Output of a DFT surrogate for possibly hypothetical materials.

ML-r2SCAN predicts that ZnAg2Cs3F9 [R3m] has a Drude plasma frequency of 1.12 eV. ML-r2SCAN predicts that Bi2ZrSc [P4mm] has a Drude plasma frequency of 3.63 eV. ML-r2SCAN gives Sn2Sc5As [I4/mcm] a Drude plasma frequency of 2.00 eV. ML-r2SCAN+rVV10 predicts that ordered Zr1.5Ti1.5Fe2GeTe3 [P4/mmm] has a Drude plasma frequency of 2.26 eV. ML-r2SCAN predicts that RhPdOs [Cmcm] has a Drude plasma frequency of 5.90 eV. ML-r2SCAN predicts that Pt3Bi2Sb2 [P21/c] has a Drude plasma frequency of 3.86 eV. ML-r2SCAN predicts that Fe3Pt2V3 [Pmmm] has a ħω_p (r²SCAN) of 3.84 eV. ML-r2SCAN gives Au3Ni2La3 [P-62m] a Drude plasma frequency of 3.37 eV. ML-r2SCAN, from the Fermi surface gives Pt2YSi2 [I4/mmm] a ⟨ωp⟩ of 5.34 eV. ML-r2SCAN predicts that SrCr2La [Cmcm] has a Drude plasma frequency of 2.01 eV. ML-r2SCAN+rVV10 gives ScAg2Se5 [P1] a Drude plasma frequency of 2.25 eV. ML-r2SCAN predicts that Ga3NiZr4Y2 [P-4m2] has a Drude plasma frequency of 2.38 eV. ML-r2SCAN predicts that Rh3Pt3Sn13Fe14 [C2/m] has a Drude plasma frequency of 3.10 eV. ML-r2SCAN+rVV10 gives Bi3AmYbSrH3 [Amm2] a Drude plasma frequency of 2.64 eV. ML-r2SCAN gives Ti9Se2 [Pbam] a Drude plasma frequency of 1.45 eV. ML-r2SCAN predicts that SnCo2Ge [Cmcm] has a Drude plasma frequency of 3.55 eV. ML-r2SCAN predicts that Re4ErB4 [Immm] has a Drude plasma frequency of 3.12 eV. ML-r2SCAN predicts that Ir2Sn18Fe18Be2Ti3 [Fmm2] has a Drude plasma frequency of 1.95 eV. ML-r2SCAN predicts that Ni3BaO [Cmce] has a Drude plasma frequency of 1.63 eV. ML-r2SCAN gives Sn4Pd5Mg4 [R3m] a Drude plasma frequency of 5.99 eV. ML-r2SCAN+rVV10 predicts that La9Si2Ge4Bi18 [P2/m] has a Drude plasma frequency of 3.39 eV. ML-r2SCAN gives Nb5ZrTi2 [I4/mmm] a Drude plasma frequency of 5.49 eV. ML-r2SCAN predicts that Rh3CaP2 [Pc] has a Drude plasma frequency of 1.92 eV. ML-r2SCAN predicts that SnGa4Mg3Ca2 [P-4m2] has a Drude plasma frequency of 4.43 eV.